ML estimates for real and hypothetical materials (not calculations).

## Na$_2$LiCuTe$_2$ in Ibam, orthorhombic
ML-r2SCAN shifted to the HSE06 gap results
absorption coefficient at 589 nm from direct transitions: 0.1 per μm

## yttrium tribromide in R$\bar{3}$, rhombohedral
ML-r2SCAN+rVV10 results
estimated derivative of the smallest direct gap with respect to ln V: 2.52 eV